Estimated by a model fitted to DFT

Within ML-predicted r2SCAN, migration of the F_Co–V_Co pair in hcp cobalt metal is found to have a migration barrier of 0.73 eV. Te on O's site next to Zr on Al's site in α-Al2O3 [R-3c] was studied in ML-estimated HSE06, where its binding energy of the complex (Fermi energy at mid-gap, positive means attraction) equals 0.46 eV. Sr on Ga's site next to interstitial H in β-Ga2O3 [C2/m] was studied in ML-estimated HSE06, where its binding energy of the complex (Fermi energy at the conduction band edge, positive means attraction) equals 0.74 eV. Within ML-HSE06, interstitial Fe next to interstitial O in hexagonal La2O3 [P-3m1] (remark: shallow levels aren't counted) is found to have a transition level ε(2+/+) measured from the VBM of 1.87 eV. Within surrogate HSE06, F on Si's site next to interstitial vanadium (V, which isn't a vacancy) in diamond cubic Si [Fd-3m] (remark: shallow levels aren't counted) is found to have a transition level ε(+/0) measured down from the CBM of 0.64 eV. Within ML-predicted HSE06, an interstitial F atom complexed with an interstitial N atom in 2H-tungsten(IV) selenide (remark: shallow levels aren't counted) is found to have a transition level ε(-/2-) measured from the VBM of 1.34 eV. Mg on the Zn site complexed with Sc on the Zn site in zinc-blende ZnTe was studied in estimated HSE06, where its binding energy of the complex (Fermi energy at mid-gap, positive means attraction) equals 0.08 eV. Within ML-r2SCAN, migration of the Sr_Y–V_Y pair in bixbyite yttrium sesquioxide (charge state -4) is found to have a migration barrier of 2.65 eV. Migration of the Sc_Zn–V_Zn pair in zinc-blende ZnSe (charge state -1) was studied in ML-estimated r2SCAN, where its migration barrier equals 1.49 eV. K on Hf's site next to interstitial O in HfO2 [Pca21] was studied in ML-predicted HSE06, where its binding energy of the complex (K_Hf^{-} + O_i^{0} ⇌ (K_Hf-O_i)^{-}, positive means attraction) equals 1.45 eV. Substitutional C complexed with substitutional Mg in germanium-I was studied in ML-predicted HSE06, where its binding energy of the complex (neutral pair from neutral constituents, positive means attraction) equals 0.76 eV. Within estimated HSE06, Mg on Be's site next to interstitial Na in wurtzite BeO [P63mc] is found to have a binding energy of the complex (neutral pair from neutral constituents, positive means attraction) of 0.7 eV. Within estimated HSE06, Ga on O's site next to Zn on In's site in bixbyite In2O3 [Ia-3] (remark: shallow levels aren't counted) is found to have a transition level ε(2+/0) measured from the VBM of 2.46 eV. Mg on the Al site complexed with Zn on the Al site in B3 aluminium arsenide was studied in surrogate HSE06, where its binding energy of the complex (Mg_Al^{-} + Zn_Al^{-} ⇌ (Mg_Al-Zn_Al)^{2-}, positive means attraction) equals -0.37 eV. Interstitial Be next to interstitial Ga in wurtzite GaN [P63mc] was studied in ML-HSE06, where its binding energy of the complex (Be_i^{2+} + Ga_i^{3+} ⇌ (Be_i-Ga_i)^{5+}, positive means attraction) equals -2.05 eV. A Sc antisite on the O site complexed with an interstitial Li atom in cubic scandium sesquioxide [Ia-3] was studied in estimated HSE06 (remark: shallow levels aren't counted), where its transition level ε(2+/+) measured from the VBM equals 3.81 eV.